# A fitted model's guesses for real and hypothetical materials (not calculations)

- MgMoN2(0001)/Si(110) interface, fit 4: ML-r²SCAN+rVV10 with HSE06 band edges Ev(MgMoN2) - Ev(Si) 0.59 eV
- LaOF(100)/MgO(100) interface: ML-r²SCAN+rVV10 with HSE06 band edges Ev(LaOF) - Ev(MgO) -0.29 eV
- GeSb2Te4(0001)/Ca2Nb2O7(110) interface: ML-r²SCAN+rVV10 with HSE06 band edges Ev(GeSb2Te4) - Ev(Ca2Nb2O7) 1.33 eV
- InGaP2(112) [zincblende (110)]/LaN(100) interface, fit 2: ML-r²SCAN+rVV10 with HSE06 band edges Ev(InGaP2) - Ev(LaN) 0.14 eV
- P4/nmm NaMgAs(101) on P-3m1 Pr2O2S(0001), fit 2: ML-r²SCAN+rVV10 with HSE06 band edges (remark: 4f levels left out) Ev(NaMgAs) - Ev(Pr2O2S) 1.95 eV
- NdScO3(101)/BaWO4(001) interface: ML-r²SCAN+rVV10 with HSE06 band edges (remark: 4f levels left out) Ev(NdScO3) - Ev(BaWO4) 1.57 eV
- Pm-3m RbHgF3(100) on R-3m Bi2Se3(0001): ML-r²SCAN+rVV10 with HSE06 band edges Ev(RbHgF3) - Ev(Bi2Se3) -0.24 eV
- InP(111)B/BaMg2Bi2(0001) interface: ML-r²SCAN+rVV10 with HSE06 band edges Ev(InP) - Ev(BaMg2Bi2) -0.89 eV
- CaS(100)/NdOBr(001) interface: ML-r²SCAN+rVV10 with HSE06 band edges (remark: 4f levels left out) Ev(CaS) - Ev(NdOBr) 2.30 eV
- LaOF(100)/triclinic HfZrO4(101) [baddeleyite (-101)] interface: ML-r²SCAN+rVV10 with HSE06 band edges Ev(LaOF) - Ev(HfZrO4) -0.01 eV
- WS2(0001)/Sb2S3(100) interface: ML-r²SCAN+rVV10 with HSE06 band edges Ev(WS2) - Ev(Sb2S3) 0.28 eV
- F-43m AlP(110) on P-421m AgYTe2(100), fit 2: ML-r²SCAN+rVV10 with HSE06 band edges Ev(AlP) - Ev(AgYTe2) -0.94 eV
- MgTiO3(10-14)/InSe(0001) (P63/mmc) interface: ML-r²SCAN+rVV10 with HSE06 band edges Ev(MgTiO3) - Ev(InSe) -2.66 eV
- P63/m Si3N4(10-10) on F-43m SiC(111)B, fit 2: ML-r²SCAN+rVV10 with HSE06 band edges Ev(Si3N4) - Ev(SiC) -0.84 eV
- AlInAs2(001) [zincblende (100)]/BaMgF4(010) interface: ML-r²SCAN+rVV10 with HSE06 band edges Ev(AlInAs2) - Ev(BaMgF4) 6.01 eV
- SiC(110) (F-43m)/XeF4(10-2) interface: ML-r²SCAN+rVV10 with HSE06 band edges Ev(SiC) - Ev(XeF4) 0.97 eV
- Na2S5(011)/tetragonal BaTiO3(110) interface: ML-r²SCAN+rVV10 with HSE06 band edges Ev(Na2S5) - Ev(BaTiO3) 1.45 eV
- InSe(0001) (P63/mmc)/Cs2O(0001) interface: ML-r²SCAN+rVV10 with HSE06 band edges Ev(InSe) - Ev(Cs2O) -0.85 eV
- trigonal La2O3(0001)/ferroelectric orthorhombic HfO2(100) interface: ML-r²SCAN+rVV10 with HSE06 band edges Ev(La2O3) - Ev(HfO2) 0.76 eV
- BaMoO4(001)/AgGaSe2(101) interface: ML-r²SCAN+rVV10 with HSE06 band edges Ev(BaMoO4) - Ev(AgGaSe2) -2.96 eV
- Pnma CaTiO3(010) on Fd-3m Si(110), fit 2: ML-r²SCAN+rVV10 with HSE06 band edges Ev(CaTiO3) - Ev(Si) -3.03 eV
- RbBr(100)/CdCN2(01-12) interface: ML-r²SCAN+rVV10 with HSE06 band edges Ev(RbBr) - Ev(CdCN2) -1.32 eV
- TeO3(11-20)/LaInO3(100) interface: ML-r²SCAN+rVV10 with HSE06 band edges Ev(TeO3) - Ev(LaInO3) -1.28 eV
- KMgF3(100)/Si(111) interface, fit 4: ML-r²SCAN+rVV10 with HSE06 band edges Ev(KMgF3) - Ev(Si) -5.31 eV